# A fitted model's guesses for real and hypothetical materials (not calculations)

With ML-DFT (r2SCAN), we obtain for tetragonal Cu₄TiTe₄ (space group I4̄2m, No. 121) a vibrational free energy F_vib at T = 298 K of -40 meV per atom.

Calculations on SrMg2V2O8 (space group I41/acd) with ML-DFT (r2SCAN) yield a vibrational free energy F_vib at T = 298 K of 50 meV per atom.

With ML-r2SCAN+rVV10, we obtain for Mg3ZnSe4 (space group P-43m) a vibrational free energy F_vib at T = 298 K of -19 meV per atom.

With ML-DFT (r2SCAN), we obtain for Na3Li3O8 (space group P21/c) a vibrational free energy F_vib at T = 298 K of 34 meV per atom.

Calculations on tetragonal Al₃Co₆Ge₂SbMo₆ (space group I4̄, No. 82) with ML-DFT (r2SCAN) yield a vibrational free energy F_vib at T = 298 K of 8 meV per atom.

With ML-r2SCAN+rVV10, we obtain for monoclinic KAcSnS₄ (space group C2, No. 5) a vibrational free energy F_vib at T = 298 K of -29 meV per atom.

Calculations on rhombohedral lithium zinc phosphate (LiZnPO₄) (space group R3m, No. 160) with ML-DFT (r2SCAN) yield a vibrational free energy F_vib at T = 298 K of 64 meV per atom.

Calculations on rhombohedral Sc₂CN (space group R3̄m, No. 166) with ML-DFT (r2SCAN) yield a vibrational free energy F_vib at T = 298 K of 48 meV per atom.

Calculations on orthorhombic zinc indate (ZnIn₂O₄) (space group Imma, No. 74) with ML-r2SCAN+U yield a vibrational free energy F_vib at T = 298 K of 28 meV per atom.

Calculations on rhombohedral SrZrN₂ (space group R3̄m, No. 166) with ML-DFT (r2SCAN) yield a vibrational free energy F_vib at T = 298 K of 21 meV per atom.

With ML-DFT (r2SCAN), we obtain for YHfTh2InO9 (space group P-1) a vibrational free energy F_vib at T = 298 K of 26 meV per atom.

With ML-DFT (r2SCAN), we obtain for hexagonal Ca₃SbBO₃ (space group P6₃/mmc, No. 194) a vibrational free energy F_vib at T = 298 K of 33 meV per atom.

With ML-DFT (r2SCAN), we obtain for monoclinic ZrSbO₄ (space group Cm, No. 8) a vibrational free energy F_vib at T = 298 K of 38 meV per atom.

With ML-DFT (r2SCAN), we obtain for rhombohedral BaMg₂V₂O₈ (space group R3̄, No. 148) a vibrational free energy F_vib at T = 298 K of 47 meV per atom.

With ML-DFT (r2SCAN), we obtain for hexagonal LaNiSb (space group P6₃mc, No. 186) a vibrational free energy F_vib at T = 298 K of -50 meV per atom.

Calculations on rhombohedral Ba₄ZnHg₄P₃Pb₇ (space group R3̄m, No. 166) with ML-DFT (r2SCAN) yield a vibrational free energy F_vib at T = 298 K of -84 meV per atom.

Calculations on HfNI (space group R-3m) with ML-r2SCAN+rVV10 yield a vibrational free energy F_vib at T = 298 K of 3 meV per atom.

With ML-DFT (r2SCAN), we obtain for KAl4Sn2F19 (space group P-1) a vibrational free energy F_vib at T = 298 K of 27 meV per atom.

Calculations on trigonal GaPdSbO₆ (space group P3̄1c, No. 163) with ML-r2SCAN+U yield a vibrational free energy F_vib at T = 298 K of 56 meV per atom.

With ML-DFT (r2SCAN), we obtain for Ba2Ti4O9F2 (space group C2/m) a vibrational free energy F_vib at T = 298 K of 35 meV per atom.

With ML-r2SCAN+rVV10, we obtain for orthorhombic Rb₂AgVSe₄ (space group Fddd, No. 70) a vibrational free energy F_vib at T = 298 K of -54 meV per atom.

With ML-DFT (r2SCAN), we obtain for tetragonal LaFeGe (space group I4̄, No. 82) a vibrational free energy F_vib at T = 298 K of -41 meV per atom.

With ML-DFT (r2SCAN), we obtain for monoclinic Ho₅CuS₄ (space group C2/m, No. 12) a vibrational free energy F_vib at T = 298 K of -24 meV per atom.

With ML-DFT (r2SCAN), we obtain for triclinic Ho₂(SO₃)₃ (space group P1̄, No. 2) a vibrational free energy F_vib at T = 298 K of 50 meV per atom.

Calculations on cubic Nd₂W₂O₇ (space group Fd3̄m, No. 227) with ML-DFT (r2SCAN) yield a vibrational free energy F_vib at T = 298 K of 28 meV per atom.

With ML-r2SCAN+U, we obtain for monoclinic CuNiF₄ (space group P2₁/c, No. 14) a vibrational free energy F_vib at T = 298 K of 19 meV per atom.

Calculations on Ba9La2Ti12O36 (space group P3m1) with ML-DFT (r2SCAN) yield a vibrational free energy F_vib at T = 298 K of 29 meV per atom.

Calculations on CaSm2FeS5 (space group I4/mcm) with ML-DFT (r2SCAN) yield a vibrational free energy F_vib at T = 298 K of -18 meV per atom.

With ML-r2SCAN+U, we obtain for tetragonal Mo₅O₁₂ (space group I4̄2m, No. 121) a vibrational free energy F_vib at T = 298 K of 50 meV per atom.

With ML-DFT (r2SCAN), we obtain for hexagonal Y₄MnOTe₆ (space group P6₃mc, No. 186) a vibrational free energy F_vib at T = 298 K of -46 meV per atom.

Calculations on cubic ZnAl₁₀ (space group Fd3̄m, No. 227) with ML-DFT (r2SCAN) yield a vibrational free energy F_vib at T = 298 K of 1 meV per atom.

Calculations on Rb3Hf7Mg7SbPb7 (space group P-1) with ML-r2SCAN+rVV10 yield a vibrational free energy F_vib at T = 298 K of -52 meV per atom.